Estimates, from a fitted model

Columns: ML-estimated formation energy [eV/atom]; ML-estimated thermal conductivity [W/(cm K)]; ML-estimated mean atomic volume [Å³]
Cs2WO4: -2.35, 0.0113, 23.1
SnPt2: -0.45, 0.385, 17.88
Lu3Se4: -2.00, 0.110, 24.9
Sc5Ge3: -0.96, 0.0356, 20.0
CeZn4: -0.33, 0.179, 19.26
CaH3CN3: -0.50, 0.0433, 10.49
Zr3S5: -1.84, 0.115, 20.9
Ag3SbSe3: -0.18, 0.00258, 24.0
WSe3: -0.35, 0.0499, 23.1
TlPd (Pm-3m): -0.30, 0.468, 18.60
Zn2Ge (Fm-3m): -0.04, 0.258, 17.94
RbIO2Cu2 (Pca21): -1.01, 0.0158, 21.8
Cs2ReBr6: -1.27, 0.0056, 34.3
GdO: -3.13, 0.160, 14.79
NaNiS2: -0.77, 0.0335, 17.69
Ba4Ta6O19: -3.28, 0.0272, 14.00
TeBr4: -0.39, 0.0054, 35.4
Sr2LaO4: -3.22, 0.0174, 16.97
Cu3V2: 0.07, 0.331, 12.60
LiZnF3: -2.86, 0.0365, 10.26
Si4H2O9: -2.68, 0.0434, 10.95
Co2Au (P63/mmc): 0.09, 0.474, 13.07
Mg0.9Sr0.1O: -3.08, 0.080, 10.19
TlK3Se2: -1.05, 0.0096, 34.8